Compound, Symmetry, Theory, Predicted least direct gap with spin-orbit coupling [eV]
BaZr2Ti2Hg3O12, Cc, ML-HSE06, 3.3
CuFrS, Cmcm, ML-r2SCAN+rVV10, 1.5
Cs2PbGeCl6, Fm-3m, ML-r2SCAN+rVV10, 0.8
AgCO3, C2/m, ML-HSE06, 1.6
SrICl, C2/m, ML-HSE06, 5.1
ThCs2S3, Cmcm, ML-HSE06, 3.5
SnHgAg2Se2S2, C2, ML-r2SCAN, 0.2
Na18Bi3As3P2Au6, P1, ML-HSE06, 0.8